Neural-network predictions for known or invented materials

compound & space group & method & spectral reflectance R(λ) at 633 nm [%] \\
\hline
hexagonal InZn$_2$ & P6$_3$/mmc, no. 194 & ML-DFT-r2SCAN & 88.4 \\
tetragonal PtPd$_3$AlZr$_3$Y$_4$ & P$\bar{4}$2m, no. 111 & ML-DFT-r2SCAN & 55.6 \\
rhombohedral Al$_9$MgSr$_2$ & R$\bar{3}$m, no. 166 & ML-DFT-r2SCAN & 70.8 \\
tetragonal SnRuCo$_2$N & P4/mmm, no. 123 & ML-DFT-r2SCAN & 53.4 \\
tetragonal ZnRh$_2$Mo & P4/mmm, no. 123 & ML-DFT-r2SCAN & 63.4 \\
tetragonal Al$_4$Ga$_2$RhSr & P4/mmm, no. 123 & ML-DFT-r2SCAN & 51.2 \\
tetragonal Ru$_3$PdIr$_4$Se$_{16}$ & I$\bar{4}$, no. 82 & ML-DFT-r2SCAN & 42.9 \\
trigonal Ag$_2$Ge$_4$Bi$_3$Pt$_6$Rh$_4$ & P3, no. 143 & ML-DFT-r2SCAN & 55.9 \\
trigonal FeCu$_5$Te$_{14}$As$_7$Au$_7$ & P31m, no. 157 & ML-DFT-r2SCAN & 55.0 \\
orthorhombic Ru$_5$La$_2$B$_4$ & Fmmm, no. 69 & ML-DFT-r2SCAN & 45.1 \\
trigonal InZnMn$_2$Ho$_2$ & P$\bar{3}$1m, no. 162 & ML-DFT-r2SCAN & 56.0 \\
orthorhombic Pd$_2$La & Pnma, no. 62 & ML-DFT-r2SCAN & 47.0 \\